Estimates for ideal, clean interfaces

- film of CuAu (101) on B-ended TaB2 (0001) (aluminium diboride type): ML-predicted r2SCAN+rVV10 (remark: this method has passed no lab check, and failed one on pairs that react) interfacial cleavage energy 2.5 J/m²
- orthorhombic Ru5Si3 (110) on top of tetragonal CuInSe2 (110): ML-predicted r2SCAN+rVV10 (remark: this method failed a lab check: work of separation) work of separation (WoS) 2.23 J/m²
- cubic Ag2O (110) on top of tetragonal BaS3 (001): ML-predicted r2SCAN+rVV10 work of separation (WoS) 0.82 J/m²
- P4/mbm Hf3Si2(110) on Pm-3m TiIr3(111): ML-predicted r2SCAN+rVV10 work of separation (WoS) 5.17 J/m²
- tetragonal Ta5Si3 (110) on top of cubic FeRh (110): ML-predicted r2SCAN+rVV10 work of separation (WoS) 4.22 J/m²
- CoAl(110) on SrHfO3(001) (orthorhombic perovskite structure): ML-predicted r2SCAN+rVV10 (remark: this method failed a lab check: a work of adhesion's change between two substrates) interfacial cleavage energy 1.43 J/m²
- film of Al3Sc (111) on Ta2O5 (100) (B-type pentoxide type): ML-predicted r2SCAN+rVV10 (remark: this method failed a lab check: a work of adhesion's change between two substrates) interfacial cleavage energy 1.32 J/m²
- cubic NiAl (110) on top of hexagonal YGa2 (10-11): ML-predicted r2SCAN+rVV10 work of separation (WoS) 2.4 J/m²
- cubic LaPb3 (100) on top of TaN (11-20) [P-6m2]: ML-predicted r2SCAN+rVV10 work of separation (WoS) 2.62 J/m²
- I4/mmm Ca2ZnN2(110) on Fm-3m Na2O(110): ML-predicted r2SCAN+rVV10 work of separation (WoS) 0.74 J/m²
- P-6m2 ZrTe(11-20) on Fd-3m ScNi2(110): ML-predicted r2SCAN+rVV10 work of separation (WoS) 2.69 J/m²
- P21/c Mg3P2O8(011) on C2/c GdNbO4(010): ML-predicted r2SCAN+rVV10 work of separation (WoS) 0.82 J/m²
- orthorhombic ScGe2 (021) on top of cubic Ca (110): ML-predicted r2SCAN+rVV10 work of separation (WoS) 2.12 J/m²
- body-centered cubic W (111) on top of trigonal Sc2C (01-11): ML-predicted r2SCAN+rVV10 work of separation (WoS) 3.37 J/m²
- tetragonal ZnGeP2 (100) on top of orthorhombic Ge2ON2 (110): ML-predicted r2SCAN+rVV10 work of separation (WoS) 1.89 J/m²
- B2 TbZn (111) on top of face-centered cubic Au (111): ML-predicted r2SCAN+rVV10 work of separation (WoS) 3.14 J/m²